These calculated values have been blurred a little, so none is exact.

The entry for the 2D heterostructure molybdenum ditelluride/BiBrTe (remark: this method failed a lab check: barrier for holes) records the approximate r²SCAN+rVV10 with HSE06 band edges E$_{v}$(bottom layer) - E$_{v}$(top layer) as about -1.10 eV.
When CdI2 on PtSe2 (remark: this method failed a lab check: barrier for holes) is treated with approximate r²SCAN+rVV10 with HSE06 band edges, the E$_{v}$(bottom layer) - E$_{v}$(top layer) is about 1.39 eV.
With exchange and correlation described by approximate r²SCAN+rVV10 with HSE06 band edges, the E$_{v}$(bottom layer) - E$_{v}$(top layer) for the 2D heterostructure MoSTe/Mo$_{0.75}$W$_{0.25}$S$_{2}$ (remark: this method failed a lab check: barrier for holes) is -1.2 eV.
For the 2D heterostructure zirconium diselenide/molybdenum diselenide (remark: this method failed a lab check: barrier for holes), the approximate r²SCAN+rVV10 with HSE06 band edges E$_{v}$(bottom layer) - E$_{v}$(top layer) is about 0.13 eV.
We report the approximate r²SCAN+rVV10 with HSE06 band edges E$_{v}$(bottom layer) - E$_{v}$(top layer) for the 2D heterostructure magnesium chloride/indium oxychloride (remark: this method failed a lab check: barrier for holes) as 0.71 eV.
According to approximate r²SCAN+rVV10 with HSE06 band edges, the E$_{v}$(bottom layer) - E$_{v}$(top layer) for WSTe on WSe2 (remark: this method failed a lab check: barrier for holes) equals about -0.94 eV.
Checked the approximate r²SCAN+rVV10 with HSE06 band edges E$_{v}$(bottom layer) - E$_{v}$(top layer) for the 2D heterostructure bismuth selenide/antimonene (remark: unreliable, as it has next to no gap; this method failed a lab check: barrier for holes) and got 1.4 eV.
If approximate r²SCAN+rVV10 with HSE06 band edges is used for MoSeTe on WTeSe (remark: this method failed a lab check: barrier for holes), the resulting E$_{v}$(bottom layer) - E$_{v}$(top layer) is about -0.25 eV.
The short answer is that the approximate r²SCAN+rVV10 with HSE06 band edges E$_{v}$(bottom layer) - E$_{v}$(top layer) for the 2D heterostructure tungsten ditelluride/tungsten sulfoselenide (remark: this method failed a lab check: barrier for holes) is about -1.06 eV.
Using approximate r²SCAN+rVV10 with HSE06 band edges, we find that the E$_{v}$(bottom layer) - E$_{v}$(top layer) for the 2D heterostructure bismuth selenide/tin diselenide (remark: this method failed a lab check: barrier for holes) is -0.09 eV.
Using approximate r²SCAN+rVV10 with HSE06 band edges, we find that the E$_{v}$(bottom layer) - E$_{v}$(top layer) for the 2D heterostructure gallium selenide/tin disulfide (remark: this method failed a lab check: barrier for holes) is -0.5 eV.
Approximate r²SCAN+rVV10 with HSE06 band edges predicts the E$_{v}$(bottom layer) - E$_{v}$(top layer) for the 2D heterostructure germanium monosulfide/palladium disulfide (remark: this method failed a lab check: barrier for holes) to be about -0.59 eV.
Our approximate r²SCAN+rVV10 with HSE06 band edges estimate of the E$_{v}$(bottom layer) - E$_{v}$(top layer) for the 2D heterostructure tungsten diselenide/bismuth telluroiodide (remark: this method failed a lab check: barrier for holes) is about -0.7 eV.
